Machine-learning estimates for known or invented materials

When Rb2InPuF8 (space group Pmmm) is calculated with ML-r2SCAN, the SOC-corrected formation energy is -3.33 eV/atom. We ran ML-r2SCAN on tetragonal Pd<sub>6</sub>VS<sub>2</sub> (space group I4mm) and found that its d ln M/d ln V is 1.13. We ran ML-r²SCAN+rVV10 on an I4/mmm Sr<sub>4</sub>As<sub>2</sub>O(001)/P4<sub>1</sub>32 Nb<sub>3</sub>Al<sub>2</sub>C(100) junction and found that its shortest interatomic distance across the interface is 2.43 angstrom. When rhombohedral InSiSe<sub>3</sub> (space group R-3) is calculated with ML-optB86b-vdW, the magnetic moment is 0.000 μ_B/atom. We ran ML-r2SCAN on orthorhombic NbHf<sub>2</sub>Si<sub>3</sub> (space group Fmmm) and found that its imaginary part of the dielectric constant due to interband transitions at 3 eV is 15.7. When rhombohedral Tc<sub>9</sub>Nb<sub>2</sub>Zr (space group R-3m) is calculated with ML-r2SCAN, the ρ × λ (worst axis) is 15.5 ×10⁻¹⁶ Ω m². When monoclinic Ga<sub>2</sub>V<sub>7</sub>BO<sub>19</sub> (space group P2<sub>1</sub>/m) is calculated with ML-HSE06, the optical polarizability is 38.5 Å³ per formula unit. We ran ML-GW (G0W0 from r²SCAN) on trigonal LuRb<sub>3</sub>As<sub>2</sub>O<sub>8</sub> (space group P-3m1) and found that its estimated smallest direct gap including spin–orbit coupling (SOC) is 7.21 eV. We ran ML-HSE06 on monoclinic IrLu<sub>3</sub>O<sub>7</sub> (space group P2<sub>1</sub>/m) and found that its linear birefringence is 0.120. We ran ML-r²SCAN and HSE06 on orthorhombic NiBaF<sub>5</sub> (space group P2<sub>1</sub>2<sub>1</sub>2<sub>1</sub>) and found that its ε<sub>ion</sub> is 5.0. We ran ML-r²SCAN+rVV10 with HSE06 band edges on a N dopant on a Te site in tetragonal BaTe<sub>2</sub> (space group I4/mcm) (in the growth limit that most favours this defect) (remark: further charges may be stable) and found that its ΔE<sub>f</sub>(q = -1) with the Fermi energy at the VBM is 4.62 eV. We ran ML-r²SCAN+rVV10 on monoclinic ErLuBaTe<sub>3</sub> (space group C2/m) and found that its electronic density of states N(E<sub>F</sub>) with SO coupling is 0.459 per eV per atom.